compound & space group & system & method & remark & result \\
\hline
SnZn$_{15}$NpNa$_{4}$S$_{21}$ & R3c, no. 161 & - & ML-r²SCAN+rVV10 & - & average phonon frequency 196 cm^-1 \\
Na3SmSb2 & Ia-3 & - & ML-r²SCAN+rVV10 and r²SCAN & - & dimensionless Fröhlich coupling strength for electrons 1.05 \\
strontium lanthanum nitride Sr$_{2}$LaN$_{2}$ & R-3m, no. 166 & - & ML-r²SCAN+rVV10 & - & interband part of Im ε(ω) at a photon energy of 2 eV 3.05 \\
Pt$_{2}$Ni$_{6}$KInB$_{2}$ & P6/mmm, no. 191 & - & ML-r2SCAN & - & E$_{coh}$ (SOC) 4.65 eV/atom \\
Rh$_{14}$Pt$_{2}$InZr$_{8}$Hf$_{7}$ & Pmn2$_{1}$, no. 31 & - & ML-r2SCAN & - & absorptive part ε$_{2}$ of the complex permittivity for 633 nm light 18.9 \\
Cr$_{3}$HgNH$_{4}$Cl$_{2}$ & P-1, no. 2 & - & ML-r²SCAN+rVV10 & - & dE_g/dP -18 meV/GPa \\
ZnRh2Mg & P4/mmm & - & ML-r2SCAN & - & ρ·λ 8.1 ×10⁻¹⁶ Ω m² \\
Sb$_{2}$TeSe$_{2}$ & R3m, no. 160 & Te$_\text{Sb}$ & ML-HSE06 & further charges may be stable & E$_{c}$ − ε(+/0) 0.06 eV \\
Zn$_{2}$MoO$_{7}$Te & P2$_{1}$, no. 4 & - & ML-r2SCAN & - & refractive index 1.94 \\
chromium silicon telluride & R-3, no. 148 & - & ML-r²SCAN+rVV10 & - & volumetric mass density 5.53 g/cm³ \\
Ir$_{10}$NiCu$_{3}$Mg$_{12}$Sr$_{6}$ & R3m, no. 160 & - & ML-r2SCAN & - & volume-specific absorption cross-section σ$_{abs}$/V of a small sphere in H₂O (700–1350 nm) 5.23 μm²/μm³ \\
PClH$_{2}$F$_{2}$ & P2$_{1}$/c, no. 14 & - & ML-r2SCAN & - & r2SCAN band gap without spin-orbit coupling 6.20 eV \\
magnesium niobium nitride Mg$_{2}$NbN$_{3}$ & Cc, no. 9 & - & ML-r²SCANh & - & net magnetic moment μ 0.000 μB per atom \\
Cu2MgSiTe4 & I-42m & Li on Mg's site & ML-r²SCAN+rVV10 with HSE06 band edges & further charges may be stable & E$_{c}$ − ε(0/−) 1.53 eV \\
Mg-Zr-Bi compound Mg$_{6}$ZrBi & Amm2, no. 38 & - & ML-r2SCAN & - & volume-specific absorption cross-section σ$_{abs}$/V of a small sphere in H₂O (700–1350 nm) 3.68 μm²/μm³ \\
Rb4CoSbCl12 & P4/mmm & - & ML-r²SCAN+U+rVV10 & - & m* of holes parallel to the (001) plane 2.32 m_0 \\